Machine-learning estimates, not calculations

With ML-r2SCAN+rVV10, we obtain for Pm-3m TbZn(110) on P6/mmm MgB2(10-11) a separation work of 2.35 J/m2.

Calculations on Pm-3m TmAu(111) on Fm-3m BaF2(111) with ML-r2SCAN+rVV10 (remark: this method failed a lab check: work of separation) yield a separation work of 0.93 J/m2.

With ML-r2SCAN+rVV10, we obtain for SrTiO₃ (110) on top of perovskite CaSnO₃ (001) a separation work of 2.92 J/m2.

Calculations on a Hf (0001) coating on B-terminated AlB₂ (0001) with ML-r2SCAN+rVV10 (remark: this method has passed no lab check, and failed one on pairs that react) yield an ideal work of separation (W_sep) of 5.33 J/m2.

With ML-r2SCAN+rVV10, we obtain for Al (111) on top of RbSmO₂ (0001) (remark: this method failed a lab check: work of separation) a separation work of 0.28 J/m2.

Calculations on a Pd (001) coating on ZnF₂ (100) with ML-r2SCAN+rVV10 (remark: this method has passed no lab check, and failed one on pairs that react) yield an ideal work of separation (W_sep) of 0.61 J/m2.

Calculations on TiAl₃ (001) on top of Co₂MnSi (110) with ML-r2SCAN+rVV10 yield a separation work of 4.06 J/m2.

With ML-r2SCAN+rVV10, we obtain for Pd (110) on top of RbDyO₂ (101̄4) (remark: this method failed a lab check: work of separation) a separation work of 1.42 J/m2.

Calculations on Ba₄Ta₂O₉ (101̄0) on top of SrTa₄O₁₁ (101̄2) with ML-r2SCAN+rVV10 yield a separation work of 1.36 J/m2.

Calculations on SnTe (111) on top of ZrMo₂O₈ (201̄) with ML-r2SCAN+rVV10 yield a separation work of 0.44 J/m2.

With ML-r2SCAN+rVV10, we obtain for P63/mmc Tb(0001) on P63/mmc Zr2N2S(0001) (remark: this method failed a lab check: work of separation) a separation work of 3.15 J/m2.

With ML-r2SCAN+rVV10, we obtain for ScAl₃ (100) on top of ZnGeAs₂ (100) (remark: this method failed a lab check: work of separation) a separation work of 1.76 J/m2.

With ML-r2SCAN+rVV10, we obtain for InN (112̄0) on top of BaPdS₂ (110) a separation work of 0.96 J/m2.

Calculations on a Pt (111) coating on Bi₂O₃ (010) with ML-r2SCAN+rVV10 (remark: this method failed a lab check: a work of adhesion's change between two substrates) yield an ideal work of separation (W_sep) of 0.97 J/m2.

Calculations on V₃Sb (111) on top of BaTe₂ (101) with ML-r2SCAN+rVV10 (remark: this method failed a lab check: work of separation) yield a separation work of 2.98 J/m2.

With ML-r2SCAN+rVV10, we obtain for Ti₃O (0001) on top of Bi₂Te₃ (0001) (remark: this method failed a lab check: work of separation) a separation work of 2.25 J/m2.